Estimates for ideal, clean interfaces

the HfSiO<sub>4</sub> (100)–CuAu (101) interface was studied in estimated r²SCAN+rVV10 (remark: this method failed a lab check: a work of adhesion's change between two substrates), where its work of separation W<sub>sep</sub> equals 0.73 J m-2.
Within estimated r²SCAN+rVV10, AgMg(110) on Ga2O3(100) (β-gallia structure) (remark: this method failed a lab check: a work of adhesion's change between two substrates) is found to have a work of separation W<sub>sep</sub> of 0.79 J m-2.
Im-3m K(111) on I41/amd CaCrO4(100) was studied in estimated r²SCAN+rVV10 (remark: this method failed a lab check: work of separation), where its work of separation W<sub>sep</sub> equals 1.03 J m-2.
Within estimated r²SCAN+rVV10, Y(0001) on B-ended MoB2(0001) (rhombohedral MoB2 structure) (remark: this method has passed no lab check, and failed one on pairs that react) is found to have a work of separation W<sub>sep</sub> of 4.48 J m-2.
Within estimated r²SCAN+rVV10, Cu<sub>2</sub>GeTe<sub>3</sub> (121) grown on Nb<sub>2</sub>GaC (0001) is found to have a work of separation W<sub>sep</sub> of 3.08 J m-2.
WC (10-10) grown on TaN (10-10) (P-6m2) was studied in estimated r²SCAN+rVV10, where its work of separation W<sub>sep</sub> equals 3.21 J m-2.
Mg (10-10) grown on RbO (011) was studied in estimated r²SCAN+rVV10 (remark: this method failed a lab check: work of separation), where its work of separation W<sub>sep</sub> equals 0.29 J m-2.
Within estimated r²SCAN+rVV10, Fm-3m Cu(110) on P-3m1 SrZn2P2(0001) (remark: this method failed a lab check: work of separation) is found to have a work of separation W<sub>sep</sub> of 2.2 J m-2.
K<sub>3</sub>Bi (10-10) grown on CuInS<sub>2</sub> (101) was studied in estimated r²SCAN+rVV10, where its work of separation W<sub>sep</sub> equals 0.73 J m-2.
Re (10-10) grown on Bi<sub>2</sub>MoO<sub>6</sub> (110) was studied in estimated r²SCAN+rVV10 (remark: this method failed a lab check: work of separation), where its work of separation W<sub>sep</sub> equals 1.98 J m-2.
Within estimated r²SCAN+rVV10, Pbam Ru5Si3(100) on P-1 Mg2V2O7(001) (remark: this method failed a lab check: work of separation) is found to have a work of separation W<sub>sep</sub> of 1.31 J m-2.
Within estimated r²SCAN+rVV10, C2/m Ni3Sn4(20-1) on Immm V3B4(112) is found to have a work of separation W<sub>sep</sub> of 2.94 J m-2.
Sc<sub>2</sub>C (0001) grown on Ge<sub>2</sub>ON<sub>2</sub> (100) was studied in estimated r²SCAN+rVV10 (remark: this method failed a lab check: work of separation), where its work of separation W<sub>sep</sub> equals 4.53 J m-2.
Pt<sub>2</sub>Si (112) grown on Cd (0001) was studied in estimated r²SCAN+rVV10, where its work of separation W<sub>sep</sub> equals 2.02 J m-2.
Within estimated r²SCAN+rVV10, LaYO<sub>3</sub> (110) grown on NiWO<sub>4</sub> (120) is found to have a work of separation W<sub>sep</sub> of 1.67 J m-2.
Within estimated r²SCAN+rVV10, Nb(110) on Ta-ended Ta2N(0001) (ε-Fe2N structure) (remark: this method has passed no lab check, and failed one on pairs that react) is found to have a work of separation W<sub>sep</sub> of 5.5 J m-2.